Approximate values from a learned model (not simulated directly)

Ge4SnP10 [R3m] was studied in ML-DFT-r2SCAN, where its F_vib(600 K) equals -106 meV per atom.

Within ML-DFT-r2SCAN, Li6 Mg1 O16 Se4 [P21/c] is found to have a F_vib(600 K) of -31 meV per atom.

Within ML-DFT-r2SCAN, F24 Hf3 Hg1 Mn1 Na6 Pd1 [P-1] is found to have a F_vib(600 K) of -112 meV per atom.

Ba1 C4 F1 Lu2 Na1 O12 [P63/mmc] was studied in ML-r2SCAN+U, where its F_vib(600 K) equals -17 meV per atom.

Within ML-DFT-r2SCAN, O3 U1 [P21/c] is found to have a F_vib(600 K) of -72 meV per atom.

BaY2Cr2O7 [I4/mmm] was studied in ML-r2SCAN+U, where its F_vib(600 K) equals -54 meV per atom.

VW4Te10 [R3m] was studied in ML-r2SCAN+rVV10, where its F_vib(600 K) equals -179 meV per atom.

ordered K0.5RbNa0.5O [P-1] was studied in ML-DFT-r2SCAN, where its F_vib(600 K) equals -174 meV per atom.

Within ML-DFT-r2SCAN, Al1 Cr5 V4 [P4/mmm] is found to have a F_vib(600 K) of -103 meV per atom.

Within ML-r2SCAN+U, F6 Ga1 Tl1 V1 [P312] is found to have a F_vib(600 K) of -116 meV per atom.

Al2 Ga4 Ge3 In2 O10 [P4/ncc] was studied in ML-DFT-r2SCAN, where its F_vib(600 K) equals -65 meV per atom.

ZnCTeO5 [Pbca] was studied in ML-DFT-r2SCAN, where its F_vib(600 K) equals -24 meV per atom.

Al1 Ir2 Nb4 S13 [Pnma] was studied in ML-r2SCAN+rVV10, where its F_vib(600 K) equals -92 meV per atom.

RbLiMnO2 [C2/m] was studied in ML-r2SCAN+U, where its F_vib(600 K) equals -91 meV per atom.

BiGaAl2O6 [C2/c] was studied in ML-DFT-r2SCAN, where its F_vib(600 K) equals -34 meV per atom.

Within ML-DFT-r2SCAN, Ba1 Fe2 La2 O7 [P21/c] is found to have a F_vib(600 K) of -83 meV per atom.

Within ML-DFT-r2SCAN, Co1 Hf2 Ir1 Sb2 [I-42d] is found to have a F_vib(600 K) of -160 meV per atom.

Nb1 Sb2 [C2/m] was studied in ML-DFT-r2SCAN, where its F_vib(600 K) equals -164 meV per atom.

Within ML-r2SCAN+rVV10, Ca4Cd3Pb8Se5S10 [P21] is found to have a F_vib(600 K) of -207 meV per atom.

La2 Te3 [C2/m] was studied in ML-r2SCAN+rVV10, where its F_vib(600 K) equals -247 meV per atom.

ordered Sr2.5Ca3.5Ga7P9 [P1] was studied in ML-r2SCAN+rVV10, where its F_vib(600 K) equals -134 meV per atom.

Within ML-DFT-r2SCAN, O6 Te1 Ti1 Zn1 [P-31c] is found to have a F_vib(600 K) of -33 meV per atom.

Cr5 Cu2 Rh3 [I422] was studied in ML-DFT-r2SCAN, where its F_vib(600 K) equals -133 meV per atom.

BaMgO2 [Pnma] was studied in ML-DFT-r2SCAN, where its F_vib(600 K) equals -84 meV per atom.

ordered CaNi2Sb1.2As0.8 [P-4m2] was studied in ML-DFT-r2SCAN, where its F_vib(600 K) equals -171 meV per atom.

H1 Na1 Se1 [P21/m] was studied in ML-DFT-r2SCAN, where its F_vib(600 K) equals -104 meV per atom.

Within ML-DFT-r2SCAN, Cr4 O8 Sn1 [P21/m] is found to have a F_vib(600 K) of -13 meV per atom.

Ca9 Mg4 O24 S3 Zn2 [Pna21] was studied in ML-DFT-r2SCAN, where its F_vib(600 K) equals -33 meV per atom.

Al2 Bi1 O6 Y1 [Pmc21] was studied in ML-DFT-r2SCAN, where its F_vib(600 K) equals -32 meV per atom.

MnNb3FeP6O25 [P-1] was studied in ML-r2SCAN+U, where its F_vib(600 K) equals -8 meV per atom.

Cl2 O6 Zn1 [P21] was studied in ML-DFT-r2SCAN, where its F_vib(600 K) equals -44 meV per atom.

Within ML-r2SCAN+rVV10, Bi2 Hg1 Mg2 Te6 [P21/c] is found to have a F_vib(600 K) of -245 meV per atom.